Machine-learning estimates for possibly hypothetical materials.

Within ML-r²SCAN+rVV10, BiZnTe2 (Pnma) is found to have an effective electron mass in the c direction of 0.7 mₑ.
the lithium strontium zinc antimonide Li2SrZnSb2 (P-3m1, trigonal) was studied in ML-r²SCAN+rVV10, where its effective electron mass in the c direction equals 0.8 mₑ.
Within ML-r2SCAN, Na4US5 (I4/m) is found to have an effective electron mass in the c direction of 15 mₑ.
CdK2Br2Cl2 (Cmmm, orthorhombic) was studied in ML-r²SCAN+rVV10, where its effective electron mass in the c direction equals 0.5 mₑ.